Estimates for ideal, clean interfaces

Compound & Method & Remark & Ideal work of separation (W$_{sep}$) [J/m^2] \\
\hline
FeNi$_3$ (100)/Tl (0001) stack & ML-r²SCAN+rVV10 & - & 2.3 \\
Ti$_2$C (111)/Mo$_2$C (101) stack & ML-r²SCAN+rVV10 & - & 4.9 \\
Au (100)/RbErS$_2$ (10-14) stack & ML-r²SCAN+rVV10 & this method failed a lab check: work of separation & 0.9 \\
CoGa$_3$ (001)/ScGe (010) stack & ML-r²SCAN+rVV10 & - & 2.3 \\
KErTe$_2$ (10-14)/SnS$_2$ (0001) stack & ML-r²SCAN+rVV10 & - & 0.3 \\
HoRh (100)/Ta$_5$N$_6$ (10-10) stack & ML-r²SCAN+rVV10 & - & 4.2 \\
hexagonal NbN (10-10)/MoP$_2$ (111) stack & ML-r²SCAN+rVV10 & - & 1.3 \\
ThN (100)/Cu$_3$Sn (100) stack & ML-r²SCAN+rVV10 & - & 2.1 \\